Task: estimate the ML-r²SCAN with HSE06 band edges result for an oxygen vacancy (V_O) in NASICON-type PbTi₄(PO₄)₆ (remark: further charges may be stable).
Answer: acceptor ionization energy (0/−1) 4.0 eV

Task: estimate the ML-r²SCAN result for Ba₄Mn₂TiSnO₁₁(101) in P4₂/mmc.
Answer: E_vac − E_VBM 3.6 eV

Q: What does ML-r²SCAN give for Sn₃Te₈S₄O₁₅ in I4/mmm?
A: The plasma frequency is 2.0 eV.

Q: What does ML-r²SCAN give for YAg₂ in I4/mmm?
A: The plasma frequency is 4.5 eV.

Task: estimate the ML-HSE06 on a learned potential's paths result for indium diffusion via vacancies in indium niobate in P2/c (ion charge: 3, path: the easiest).
Answer: barrier height for migration 2.3 eV

Task: estimate the ML-HSE06 result for Si on B's site in ScB3N4 in Cm (remark: further charges may be stable).
Answer: acceptor ionization energy (0/−1) 3.9 eV

Q: What does ML-r²SCAN+rVV10 with HSE06 band edges give for P-3m1 MgI2(0001) on F-43m SiC(111)B?
A: The E_v(MgI₂) - E_v(SiC) is -1.7 eV.

Q: What does ML-r²SCAN+rVV10 give for C13H12O4 in P21?
A: The elastic shear modulus is 6 GPa.

Task: estimate the ML-r²SCAN+rVV10 result for the RbCl (100)/NdTe (100) interface (remark: this method failed a lab check).
Answer: work per unit area to separate the interface into two free surfaces 0.4 J/m²

Q: What does ML-G0W0 with spin-orbit coupling give for FrAgZrS3 in Cmcm?
A: The predicted E_gap is 1.9 eV.

Q: What does ML-r²SCAN give for Hg₃Ga₂Se₆ in C2?
A: The optical dielectric constant calculated with r2SCAN is 9.

Q: What does ML-r²SCAN+U give for Pb₂CVO₆ in I4mm?
A: The average electron effective mass is 6 m0.

Task: estimate the ML-HSE06 + SOC result for the MgₓZn₁₋ₓO (x = 0.125)/Mg₀.₀₆₂₅Cd₀.₁₈₇₅Zn₀.₇₅O interface grown on ZnO(0001) (remark: this method failed a lab check).
Answer: E_c(Mg₀.₀₆₂₅Cd₀.₁₈₇₅Zn₀.₇₅O) - E_c(Mg₀.₁₂₅Zn₀.₈₇₅O) -0.5 eV

Q: What does ML-r²SCAN+rVV10 with HSE06 band edges give for GaAs (110)/HgF₂ (110)?
A: The E_v(GaAs) - E_v(HgF₂) is 2.6 eV.

Task: estimate the ML-r²SCAN with HSE06's shift result for (In₂O₃)₀.₂₈₂(SnO₂)₀.₅(WO₃)₀.₁₂₈(SiO₂)₀.₀₉ glass (remark: a learned potential made the glass; this method failed a lab check).
Answer: predicted Tauc optical gap 3.0 eV

Q: What does ML-r²SCAN give for SrZr₅Zn₇ in Imm2?
A: The elastic shear modulus is 41 GPa.

Task: estimate the ML-r²SCAN result for Fe₉Ti₂₀N₃₀(100) in C2.
Answer: ΔE_H* (r2SCAN) -0.6 eV

Q: What does ML-r²SCAN+rVV10 with HSE06 band edges give for a film of Pd (111) on wurtzite-structured AlN (10−10)?
A: The Schottky barrier to the conduction band is 3.6 eV.

Q: What does ML-r²SCAN+rVV10 give for Ni₇Si₄₀B₅₃ glass (at.%, 2.881 g/cc) (remark: a learned potential made the glass)?
A: The energy of formation ΔE_f is 0.3 eV/atom.

Q: What does ML-r²SCAN+rVV10 give for C₇H₈Cl₂Pt in C2/c?
A: The hole effective mass is 8 m0.

Q: What does ML-HSE06+D3 give for NaAcTi2O6 in Pmn21?
A: The predicted E_gap is 3.8 eV.

Task: estimate the ML-PBEsol + SOC result for Ca2Ir2Ni in P3.
Answer: electron-phonon resistivity at 300 K 43 μΩ·cm

Task: estimate the ML model of a dielectric-dependent hybrid + SOC result for the PbHfO₃/BaₓCa₁₋ₓHfO₃ (x = 0.5) interface grown on Ba₀.₅Sr₀.₅ZrO₃(001) (remark: this method failed a lab check).
Answer: E_c(Ba₀.₅Ca₀.₅HfO₃) - E_c(PbHfO₃) 1.5 eV

Q: What does ML-r²SCAN+rVV10 give for K2Sc2ZrSe6 in C2/m?
A: The hole effective mass is 0.5 m0.